Surrogate-model predictions

- LaCuO3(01-12) (R-3c) on a HoTl(110) (Pm-3m) substrate: ML-r2SCAN+rVV10 work of separation 5.66 J m⁻²
- TaNi2(001) (I4/mmm) on a SrAgP(0001) (P6_3/mmc) substrate: ML-r2SCAN+rVV10 (remark: this method failed a lab check: work of separation) work of separation 2.71 J m⁻²
- C2/m PaOBr3(10-1) on Fm-3m TbN(100): ML-r2SCAN+rVV10 work of separation 0.37 J m⁻²
- Pt(111) (Fm-3m) on a MgAl2O4(111) (Fd-3m) substrate: ML-r2SCAN+rVV10 (remark: this method failed a lab check: work of separation) work of separation 2.37 J m⁻²
- NbAs(103) (I4_1md) on a Pt(100) (Fm-3m) substrate: ML-r2SCAN+rVV10 work of separation 3.55 J m⁻²
- Pd(100) (Fm-3m) on a Pd3Sn(110) (Pm-3m) substrate: ML-r2SCAN+rVV10 work of separation 3.37 J m⁻²
- V8N(100) (P4_2/mnm) on a MoB(001) (I4_1/amd) substrate: ML-r2SCAN+rVV10 work of separation 5.99 J m⁻²
- Fe(110) on C-terminated W2C(110): ML-r2SCAN+rVV10 (remark: this method has passed no lab check, and failed one on pairs that react) work of separation 3.73 J m⁻²
- Fd-3m C(111) on F-43m BP(111)B: ML-r2SCAN+rVV10 work of separation 0.88 J m⁻²
- Pd3Te2(010) (Cmcm) on a ZnSnAs2(110) (I-42d) substrate: ML-r2SCAN+rVV10 (remark: this method failed a lab check: work of separation) work of separation 1.17 J m⁻²
- NbRuSb(110) (F-43m) on a MoTe2(0001) (P6_3/mmc) substrate: ML-r2SCAN+rVV10 work of separation 0.92 J m⁻²
- Ta2Ni(110) (I4/mcm) on a TiAl(101) (P4/mmm) substrate: ML-r2SCAN+rVV10 work of separation 4.8 J m⁻²
- P4/mbm Mo3B2(201) on R-3m B6As(10-11): ML-r2SCAN+rVV10 (remark: this method failed a lab check: work of separation) work of separation 3.39 J m⁻²
- Co2MnSi(111) (Fm-3m) on a SnS(100) (Pnma) substrate: ML-r2SCAN+rVV10 (remark: this method failed a lab check: work of separation) work of separation 2.02 J m⁻²
- I41/amd Sn(110) on I-42d AgAlTe2(101): ML-r2SCAN+rVV10 (remark: this method failed a lab check: work of separation) work of separation 0.68 J m⁻²
- BiO2(111) (C2/c) on a CuI(110) (F-43m) substrate: ML-r2SCAN+rVV10 work of separation 0.74 J m⁻²